Machine-learning estimates for materials that may not exist (not calculations).

1. CuZn2BS4 (space group I-4): ML-r²SCAN high-frequency dielectric constant ε∞ 6.52
2. PdRe5Ru2(10-110) (space group R-3m): ML-r²SCAN E_surf 2.95 J m-2
3. Cr6ErGe6Ho2 (space group Pbam): ML-GGA-PBEsol E_f -0.38 eV atom⁻¹
4. CH2ClHgN5 (space group P2_1/c): ML-r²SCAN+rVV10 mh 3.6 m_0
5. BeS2Zn (space group I-42d), P incorporated on the S sublattice: an ML model of the study of a defect (r²SCAN, against HSE06's band edges, with one trapped carrier's self-interaction removed) (remark: further charges may be stable) defect formation energy (DFE) with EF at the center of the band gap, under defect-favoring growth conditions 0.71 eV
6. Ag3Sc4Zn2 (space group P321): ML-r²SCAN K0 85 GPa
7. V4Co5As5 (space group I-4), C on As's site: ML-r²SCAN with HSE06 band edges (remark: further charges may be stable) (+1/0) level relative to the valence band maximum 0.61 eV
8. Bi8Te3(10-11) (space group R-3m): ML-r²SCAN+rVV10 vacuum work function 4.30 eV